Rough figures, taken from calculations and perturbed at random.

Modelling the ZnTe (001)–ZrCu5 interface (remark: this method failed its lab check) with approximate r²SCAN with HSE06 band edges, one finds that the electron injection barrier is 1.14 eV.
Note that the approximate r²SCAN with HSE06 band edges electron injection barrier for RhSi on Si(001), with segregated H (remark: this method failed its lab check) is 0.57 eV.
Note that the approximate r²SCAN with HSE06 band edges electron injection barrier for the Si (001)–EuSi2 interface (remark: this method failed its lab check) is about 0.53 eV.
Applied to the ZnO (10-10)–Mo3Ga interface (remark: this method failed its lab check), approximate r²SCAN with HSE06 band edges gives the electron injection barrier as 0.30 eV.
Within approximate r²SCAN with HSE06 band edges, the electron injection barrier for Zr2Si on Si(111), with segregated H (remark: this method failed its lab check) comes to about 0.11 eV.
[approximate r²SCAN with HSE06 band edges] The electron injection barrier for C49-TiSi2 on GaP(001) (remark: this method failed a lab check: a barrier's change between two contacts on one III–V crystal; this method failed a lab check: a barrier's change between two nitrides or other such compounds on Si or Ge) is 0.88 eV.
Within the approximate r²SCAN+rVV10 with HSE06 band edges approximation, the electron injection barrier for the Ni2Si (100)/monoclinic HfZrO4 (001) [ferroelectric hafnia (100)] contact (remark: this method failed a lab check: a barrier's change between two metals on one substrate) takes the value about 2.1 eV.
Density functional theory with approximate r²SCAN+rVV10 with HSE06 band edges puts the electron injection barrier for Pm-3m ScPt3(111) on P42/mnm MnF2(101) (remark: this method failed a lab check: a barrier's change between two metals on one substrate) at 3.24 eV.
The value we adopt for the approximate r²SCAN+rVV10 with HSE06 band edges electron injection barrier of the Hf5Ge3 (10-11)/BaCu2S2 (001) contact (remark: this method failed a lab check: a barrier's change between two metals on one substrate) is 1.80 eV.
Q: What is the approximate r²SCAN+rVV10 with HSE06 band edges electron injection barrier for Pm-3m TbMg(100) on Pm-3m SrTiO3(100) (remark: this method failed a lab check: a barrier's change between two metals on one substrate; 4f levels left out)? A: about 0.1 eV.
Modelling a TaSe2 contact to ZrS3 monolayer (remark: this method failed a lab check: a barrier's change between two contacts, against spectra) with approximate r²SCAN+rVV10 with HSE06 band edges, one finds that the electron injection barrier is 0.7 eV.
Note on monolayer TiS3 on Ti3C2Cl2 (remark: this method failed a lab check: a barrier's change between two contacts, against spectra): electron injection barrier with approximate r²SCAN+rVV10 with HSE06 band edges is about 0.66 eV.
Note on the AlGaN2 (0001)–MnSi interface (remark: this method failed its lab check): electron injection barrier with approximate r²SCAN with HSE06 band edges is about 2.02 eV.
